These calculated values have been blurred a little, so none is exact

According to approximate HSE06, the nearest-neighbour pair of an extra H atom between lattice sites and one Ta atom in place of a host Hf atom in HfO2 in Pca21 has a transition level above valence band (+2/0) of 3.84 eV.

According to approximate r2SCAN, Sn_Si + V_Si complex carrying total charge +1 in SiC (3C, unpaired electrons: 1) has a diffusion barrier (in all three dimensions) of 7.48 eV.

At the approximate HSE06 level, the V_O-V_Zr complex in HfZrO4 in Pc (an ordered alloy) (remark: v_Zr can rearrange into a lower defect) shows a pair binding energy at total charge -4 of 0.25 eV.

According to approximate HSE06, La on the Zr sublattice as a nearest neighbour of Si on the Zr sublattice in monoclinic ZrO2 in P21/c has a binding energy of the complex formed via La_Zr(-1) + Si_Zr(0) → La_Zr–Si_Zr(-1) of 0.84 eV.

According to approximate HSE06, Zr substituting for Al paired with a vacancy on the N site in wurtzite AlN has a neutral complex dissociation energy of 2.41 eV.

According to approximate HSE06, Hf on Al's site next to Zr on Al's site in α-Al2O3 has a complex binding energy, Hf_Al(+1) + Zr_Al(0) → Hf_Al–Zr_Al(+1) of 0.68 eV.

According to approximate HSE06, a nearest-neighbor pair of a B_Si substitution and Au on the Si site in silicon has a pair binding energy (Au_Si(+1) + B_Si(-1) + h⁺ → Au_Si–B_Si(+1)) of 0.42 eV.